Estimates, from a fitted model

Table. ML-estimated a-axis lattice constant [angstroms].
Ta$_{6}$Ge$_{7}$Os$_{16}$ [Fm-3m]: 6.92
YCoSn [P-62m]: 7.06
Co$_{2}$Cr$_{0.47}$Ti$_{0.53}$Al [Pm-3m]: 5.185
AgO2 [Fm-3m]: 5.049
CrCd$_{6}$P$_{4}$Cl$_{6}$ [P2$_{1}$3]: 10.37
La$_{0.08}$Dy$_{0.92}$Ni$_{2}$P$_{2}$ [I4/mmm]: 3.910
NaNdO2 [R-3m]: 3.745
Rh$_{3}$Tl$_{2}$Se$_{2}$ [R-3m]: 5.689
aluminium vanadate [P3$_{1}$21]: 5.621
Ba7Ga13 [R-3m]: 4.580
Ba3DyInS6 [R-3c]: 12.35
HoMnAsO [P4/nmm]: 3.955
AuBa$_{4}$NaS$_{8}$ [I4/mmm]: 9.21
Ba3Fe2.85B0.15Se7 [P63mc]: 9.55
Re2Te8Cl4 [R-3]: 12.84
AgRhS$_{2}$ [R-3m]: 3.501